Estimates from a network trained on simulations.

Formula, Space group, System, Method, Valence band maximum below the vacuum level [eV]
ZnNiPdF6, P-31c, "(10-10) surface, from the bulk band edges", ML-HSE06, 8.20
Gd3InO6 (21-34), No. 148, from the bulk band edges, ML-r²SCAN, 5.32
Sr3CrNi3SnSbO12 (0001), No. 147, from the bulk band edges, ML-r2SCAN+U, 3.83
Sr3Te2S (010), No. 71, from the bulk band edges, ML-HSE06, 4.76